Estimates from a network trained on simulations for possibly hypothetical materials

Formula; Space group; Theory; Average interband dielectric loss factor ε″ over the 800–2500 nm band
hexagonal scandium titanium tin phosphide (ScTiSnP); P6₃mc, hexagonal; ML-r²SCAN; 28.2
cubic intermetallic TaCrCo₆; Fm3̄m, cubic; ML-r²SCAN; 44.1
tetragonal cerium scandium telluride (Ce₄ScTe₅); I4/mmm, tetragonal; ML-r2SCAN+rVV10; 13.7
rhombohedral intermetallic LaRh₂Sn; R3̄m, rhombohedral; ML-r²SCAN; 28.5